Surrogate-model predictions for possibly hypothetical materials (not first-principles results).

MoC [P-6m2, #187]
functional: ML-r²SCAN, quasi-harmonic to first order
direction-averaged linear expansion coefficient α_L(300 K) computed with the r2SCAN functional: 4 ppm/K

W3CrPt8 [Fmmm]
functional: ML-r²SCAN, quasi-harmonic to first order
direction-averaged linear expansion coefficient α_L(300 K) computed with the r2SCAN functional: 8 ppm/K